# ML estimates for possibly hypothetical materials (not calculations)

formula; space group; case; functional; remark; transition level above valence band (+1/0) [eV]
MgB9N; R-3m; C on N's site; ML-DFT-HSE06; further charges may be stable; 0.25
Mg3SnO; No. 221; Sn-site In (In_Sn); ML-DD-RSH-CAM; further charges may be stable; 0.01